These calculated values have been blurred a little, so none is exact.

Q: What is the approximate DFT-r2SCAN E_seg at the most stable site for Sb in W at 400 K? A: -1.92 eV.
The approximate DFT-r2SCAN functional places the E_seg at the most stable site for molybdenum containing dissolved niobium at 500 kelvin at about -0.25 eV.
The approximate DFT-r2SCAN E_seg at the most stable site for gold containing dissolved iodine at 900 kelvin is about -1.2 eV.
For tantalum containing dissolved iodine at 650 kelvin, the approximate DFT-r2SCAN E_seg at the most stable site is about -1.35 eV.
If approximate DFT-r2SCAN is used for ruthenium containing dissolved rhenium at 800 kelvin, the resulting E_seg at the most stable site is -0.09 eV.
Result for S in Ir at 650 K, approximate DFT-r2SCAN level, E_seg at the most stable site: -2.15 eV.
The approximate DFT-r2SCAN value of the E_seg at the most stable site for tantalum containing dissolved vanadium at 900 kelvin is -0.34 eV.
The approximate DFT-r2SCAN data give the E_seg at the most stable site for gold containing dissolved carbon at 500 kelvin as about -0.58 eV.
With approximate DFT-r2SCAN, the E_seg at the most stable site for platinum containing dissolved silicon at 450 kelvin is -1.15 eV.
Using approximate DFT-r2SCAN, we find that the E_seg at the most stable site for copper containing dissolved nitrogen at 500 kelvin is about -0.7 eV.
The approximate DFT-r2SCAN data give the E_seg at the most stable site for tungsten containing dissolved barium at 450 kelvin as about -4.3 eV.
Approximate DFT-r2SCAN puts the E_seg at the most stable site for Ba in W at 450 K at about -4.2 eV.
Approximate DFT-r2SCAN puts the E_seg at the most stable site for Bi solute in hcp Co at 600 K at -0.9 eV.
In the approximate DFT-r2SCAN description of Pb in Co at 500 K, the E_seg at the most stable site is about -1.37 eV.
In the approximate DFT-r2SCAN description of titanium containing dissolved platinum at 750 kelvin, the E_seg at the most stable site is about -0.37 eV.
For iridium containing dissolved sodium at 700 kelvin, approximate DFT-r2SCAN gives the E_seg at the most stable site as -1.04 eV.
The approximate DFT-r2SCAN number for the E_seg at the most stable site of nickel containing dissolved chromium at 650 kelvin is about -0.22 eV.
As for copper containing dissolved zirconium at 500 kelvin, the E_seg at the most stable site with approximate DFT-r2SCAN comes out at -1.08 eV.
